Approximate values from a learned model for known or invented materials (not simulated directly):

[ML-DFT (r2SCAN)] intermetallic SrZrZn₄ (P6/mmm): estimated band gap = 0.00 eV
[ML-DFT (r2SCAN)] CaCd7O8 (P3m1): static dielectric constant = 10.2
[ML-DFT (r2SCAN)] ScAg3B2 (P6/mmm): estimated band gap = 0.00 eV
[ML-r2SCAN+rVV10] antimony (R3̄m), Mn in dilute solid solution: heat of solution from its element = 0.63 eV
[ML-r2SCAN+rVV10] Pnnm InS(100) on Fm-3m TiC(100) (remark: this method failed a lab check): work of separation = 0.52 J/m²
[ML-DFT (r2SCAN)] W₃La–a-ZrO₂ interface, interfacial oxygen 4.5 nm⁻² (remark: a learned potential made the glass): unrelaxed work of separation = 3.22 J/m²
[ML-hybrid DFT (HSE06)] Mg4SiGeO8 (P-1), Al on Mg's site (remark: further charges may be stable): transition level above valence band (+1/0) = 5.39 eV
[ML-hybrid DFT (HSE06)] Sr2Nd3Se4Br2Cl3 (P312) (remark: 4f levels left out): estimated band gap = 3.21 eV
[ML-hybrid DFT (HSE06)] CaCN2 (R-3m), S on N's site (remark: further charges may be stable): transition level above valence band (0/-1) = 2.91 eV
[ML-DFT (r2SCAN)] strontium copper tungsten oxide (SrCuW₂O₈) (P1̄): hole mass = 5.6 m_e
[ML-DFT (r2SCAN)] intermetallic CaRhZn₄ (P6₃/mmc): formation energy = -0.38 eV per atom
[ML-r2SCAN+rVV10] Y₅Mg₇In₂Sb₃O₄ (I4/mmm): estimated band gap = 0.00 eV
[ML-DFT (r2SCAN)] Ge dissolved in Cu at 900 K: free energy of segregation to grain boundaries = -0.37 eV
[ML-DFT (r2SCAN)] V6PtGe (Pm-3), (111) surface: surface energy = 2.60 J/m²
[ML-r2SCAN with HSE06's shift] a-As₄₁S₂₅Se₃₄ (remark: a learned potential made the glass; this method failed a lab check): estimated Tauc gap = 1.70 eV
[ML-r2SCAN+rVV10 with HSE06 band edges] YSbSe3 (P21/m), Cd on Y's site (remark: further charges may be stable): transition level above valence band (0/-1) = 0.03 eV
[an ML model of a learned potential] a-Sc₀.₄Si₀.₂₈Y₀.₁₉Al₀.₁₃O₁.₆₄: density = 3.61 g/cm³
[ML-DFT (r2SCAN)] Cr₂In₁₂Bi₆PdPt₃ (C2/m): resistivity at 300 K = 64 μΩ cm
[ML-DFT (r2SCAN)] NaBSi₃O₈ (Cm), (010) facet: surface energy = 1.45 J/m²
[ML-DFT (r2SCAN)] intermetallic Ag₃Pd (Fm3̄m), (111) facet: adsorption energy of H by r2SCAN = -0.15 eV
[ML-r2SCAN+rVV10] a-Si₀.₈₅Zr₀.₁₂B₀.₀₃O₁.₉₈₅ (remark: a learned potential made the glass): density = 2.50 g/cm³
[ML-DFT (r2SCAN)] SiTiAs (P4/nmm) (remark: without LO-TO splitting): highest zone-center phonon frequency = 367 cm⁻¹
[ML-DFT (r2SCAN)] NdRhInGe (Pnma), (001) surface: adsorption energy of H2O by r2SCAN = -0.74 eV
[ML-DFT (r2SCAN)] Mn₇V₂₄B₃₂Ir (Pmmm): bulk modulus = 267 GPa
[ML-DFT (r2SCAN)] intermetallic Sc₂Mn₃Pb₅ (Ibam): plasma frequency = 2.67 eV
[ML-HSE06 with spin–orbit coupling] AlAsP (P fraction 0.3125)/SiGe (Ge fraction 0.3125) interface, coherently strained to (110)-oriented GaAs (remark: this method failed a lab check): electron barrier from the first layer into the second = -0.16 eV
[ML-hybrid DFT (HSE06)] NiGaSiP₃ (Cm), P-on-Ga antisite defect (PGa) (remark: further charges may be stable): transition level above valence band (0/-1) = 1.04 eV
[an ML model of a learned potential] a-Sr₀.₆₅Ti₀.₃₅O₁.₃₅: density = 4.25 g/cm³
[ML-r2SCAN and HSE06] silver titanium oxide (Ag₄TiO₄) (C2/m): electronic permittivity = 5.89
[ML-r2SCAN+rVV10 with HSE06 band edges] ZnO(0001)A/NbBO₄(110) interface: valence offset (film less substrate) = 1.24 eV
[ML-r2SCAN+rVV10 with HSE06 band edges] I-42d CaGeN2(100) on I-42d MgGeP2(001), fit 2: valence offset (film less substrate) = -0.96 eV
[ML-DFT (r2SCAN)] B₁₂Co₈₈ metallic glass (remark: a learned potential made the glass): formation energy = 0.08 eV/atom